Surrogate-model predictions for known or invented materials (not calculations).

compound & symmetry & functional & remark & estimated electronic band gap Eg with SOC included [eV] \\
\hline
Ca5BiGe2 & I4/mcm & ML-r2SCAN+rVV10 & - & 0.00 \\
Nd15Y4Al24Pt18 & P-3 & ML-DFT-r2SCAN & 4f levels left out & 0.00 \\
Au3Te4Zn & P-43m, no. 215 & ML-DFT-HSE06 & - & 0.00 \\
GaLaPd2Zn & I-4m2, no. 119 & ML-DFT-r2SCAN & - & 0.00 \\
LaNi4P2 & P4_2/mnm, no. 136 & ML-DFT-r2SCAN & - & 0.00 \\
AsMoNaO6 & P2_1/c, no. 14 & ML-DFT-HSE06 & - & 4.32 \\
As5Cd2GaSSi2Zn & P1, no. 1 & ML-HSEsol & - & 1.68 \\
F5PdTlZn & P4/nmm, no. 129 & ML-DFT-HSE06 & - & 2.80 \\
AmSe4Ti & P4/nbm, no. 125 & ML-r2SCAN+rVV10 & - & 0.00 \\
O12Rb2SiTe3 & R-3m, no. 166 & ML-DFT-HSE06 & - & 2.88 \\
Fe3IrRhZn3 & R-3m, no. 166 & ML-DFT-r2SCAN & - & 0.00 \\
FInSe & P2_1/c, no. 14 & ML-DFT-HSE06 & - & 2.33 \\
Ba3BiP & Pnma, no. 62 & ML-r2SCAN+rVV10 & - & 0.81 \\
AcLi6N3 & R-3m, no. 166 & ML-DFT-HSE06 & - & 1.82 \\
Hf15RhSi16 & Cm, no. 8 & ML-DFT-r2SCAN & - & 0.00 \\
HgRb2S & Fm-3m, no. 225 & ML-r2SCAN+rVV10 & - & 2.09 \\